{"compound": "Sc4Se3OCl4", "space_group": "P2/c", "method": "ML-r²SCAN", "electronic permittivity by r2SCAN": 5.18}
{"compound": "H6O6Rb3Sc", "space_group": "R-3c, rhombohedral", "method": "ML-HSE06", "electronic permittivity": 2.49}
{"compound": "Mg19SbC2ON7S2", "space_group": "P63/mmc", "method": "ML-HSE06", "electronic permittivity": 6.41}
{"compound": "CaBr2·H2O", "space_group": "Pnma, orthorhombic", "method": "ML-HSE06, on the structure from r2SCAN+rVV10", "electronic permittivity in HSE06": 3.03}
{"compound": "Mg3MoO6", "space_group": "R-3, rhombohedral", "method": "ML-r²SCAN", "electronic permittivity": 4.25}
{"compound": "LiN7Si2Ti3", "space_group": "P-1, triclinic", "method": "ML-r²SCAN", "electronic permittivity by r2SCAN": 8.2}
{"compound": "LiRuO3", "space_group": "R3c", "method": "ML-r²SCAN", "electronic permittivity by r2SCAN": 15.0}
{"compound": "Li2Cr2O7", "space_group": "P-1", "method": "ML-r²SCAN", "electronic permittivity": 3.37}
{"compound": "CuHf2KSe5", "space_group": "Cmcm, orthorhombic", "method": "ML-r²SCAN", "electronic permittivity by r2SCAN": 7.96}
{"compound": "Ag3Br2F6Os", "space_group": "C2/m, monoclinic", "method": "ML-r²SCAN", "electronic permittivity": 4.15}
{"compound": "CaHgSe4Zn2", "space_group": "I-4, tetragonal", "method": "ML-r²SCAN", "electronic permittivity by r2SCAN": 6.42}
{"compound": "Ba3InN3", "space_group": "C2/c, monoclinic", "method": "ML-r²SCAN", "electronic permittivity": 7.33}
{"compound": "Ba6BiCa6In3Sb2Te3", "space_group": "P-1, triclinic", "method": "ML-r2SCAN and r2SCAN+rVV10", "electronic permittivity": 9.8}
{"compound": "F8HfK3Li", "space_group": "Pc, monoclinic", "method": "ML-HSE06", "electronic permittivity": 2.00}
{"compound": "Hf8Na8S31", "space_group": "P1, triclinic", "method": "ML-r²SCAN", "electronic permittivity by r2SCAN": 5.39}
{"compound": "Zn4Te3Se", "space_group": "Pmm2", "method": "ML-r²SCAN", "electronic permittivity by r2SCAN": 7.48}